Machine-learning estimates, not calculations

Crystal, Theory, Remark, Result
interface between Nb(110) and wurtzite-structured BeO(112̄0), ML-r²SCAN+rVV10, this method failed a lab check: a work of adhesion's change between two substrates, work of interfacial separation per unit area 1.3 J m-2
film of tetragonal MoSi₂(001) on monoclinic In₂Ge₂O₇(010), ML-r²SCAN+rVV10, this method failed a lab check: work of separation, interface separation energy 2.4 J m-2
Pnma Ca3SiO(001) on I41/amd ScVO4(101), ML-r²SCAN+rVV10, -, interface separation energy 1.8 J m-2
Fm-3m ErSb(100) on Fd-3m ZnRh2O4(100), ML-r²SCAN+rVV10, this method failed a lab check: work of separation, interface separation energy 3.2 J m-2
film of bcc Na(100) on γ-Sr₂GeSe₄(100), ML-r²SCAN+rVV10, this method failed a lab check: work of separation, interface separation energy 0.9 J m-2
interface between Rh(001) and tugarinovite-structured MoO₂(010), ML-r²SCAN+rVV10, "this method has passed no lab check, and failed one on pairs that react", work of interfacial separation per unit area 2.3 J m-2
interface between In(101) and scheelite-structured CaWO₄(112), ML-r²SCAN+rVV10, this method failed a lab check: a work of adhesion's change between two substrates, work of interfacial separation per unit area 0.4 J m-2
film of cubic ScS(100) on D022 NbGa₃(101), ML-r²SCAN+rVV10, -, interface separation energy 1.4 J m-2
film of 1T-PdTe₂(0001) on orthorhombic ZrPtGe(001), ML-r²SCAN+rVV10, -, interface separation energy 1.7 J m-2
film of orthorhombic OsP₂(010) on rhombohedral MgTiO₃(0001), ML-r²SCAN+rVV10, -, interface separation energy 0.5 J m-2
film of cubic LaMg(100) on tetragonal CoPt(100), ML-r²SCAN+rVV10, -, interface separation energy 4 J m-2
film of cubic ScF₃(110) on orthorhombic SrZrO₃(001), ML-r²SCAN+rVV10, -, interface separation energy 2.2 J m-2
film of cubic MgAg(100) on scheelite-type CaZnF₄(101), ML-r²SCAN+rVV10, this method failed a lab check: work of separation, interface separation energy 1.7 J m-2
R-3m Ba2NF(01-12) on Cmme Pb2OClF(001), ML-r²SCAN+rVV10, -, interface separation energy 0.5 J m-2
P63/mcm Zr5Al3C(0001) on R-3c Cr2O3(0001), ML-r²SCAN+rVV10, this method failed a lab check: work of separation, interface separation energy 3.5 J m-2
film of face-centered cubic Ni(110) on hexagonal Ti(0001), ML-r²SCAN+rVV10, -, interface separation energy 5.8 J m-2
P6/mmm ScB2(0001) on I4/mmm NbGa3(112), ML-r²SCAN+rVV10, -, interface separation energy 4.1 J m-2
film of 1T-PtTe₂(0001) on hexagonal Re(0001), ML-r²SCAN+rVV10, -, interface separation energy 2 J m-2
film of hexagonal Ru(101̄0) on cubic antiperovskite K₃AuO(110), ML-r²SCAN+rVV10, this method failed a lab check: work of separation, interface separation energy 1.8 J m-2
I41/amd MoB(001) on P21/m TaSe3(10-1), ML-r²SCAN+rVV10, -, interface separation energy 0.9 J m-2
Fm-3m Au(111) on I41/amd Sn(110), ML-r²SCAN+rVV10, -, interface separation energy 1.8 J m-2
film of α-W(100) on tetragonal MnGa(001), ML-r²SCAN+rVV10, -, interface separation energy 4.9 J m-2
film of α-W(110) on rhombohedral CaCN₂(112̄0), ML-r²SCAN+rVV10, this method failed a lab check: work of separation, interface separation energy 1.2 J m-2
interface between Nb(110) and Si-terminated FeSi-structured CoSi(111), ML-r²SCAN+rVV10, "this method has passed no lab check, and failed one on pairs that react", work of interfacial separation per unit area 4.5 J m-2
interface between Fe(110) and TiSi₂(111) (C54 type), ML-r²SCAN+rVV10, "this method has passed no lab check, and failed one on pairs that react", work of interfacial separation per unit area 4.1 J m-2
film of cubic ScB₁₂(110) on CsCl-type TmTl(110), ML-r²SCAN+rVV10, -, interface separation energy 3.2 J m-2
P4/mmm NbIr(100) on P-6m2 TaN(11-20), ML-r²SCAN+rVV10, -, interface separation energy 5 J m-2
film of face-centered cubic Ag(110) on tetragonal PbTiO₃(210), ML-r²SCAN+rVV10, this method failed a lab check: work of separation, interface separation energy 1 J m-2
film of cubic Sc₃InN(111) on hexagonal Hf(0001), ML-r²SCAN+rVV10, -, interface separation energy 4.1 J m-2
film of hexagonal Ho(0001) on orthorhombic Ni₂Ge(001), ML-r²SCAN+rVV10, -, interface separation energy 3.9 J m-2
R-3m Ca2PI(0001) on R-3 CaPtF6(11-20), ML-r²SCAN+rVV10, -, interface separation energy 1.2 J m-2
film of cubic YSe(100) on hexagonal Ru₂B₃(101̄2), ML-r²SCAN+rVV10, -, interface separation energy 2.5 J m-2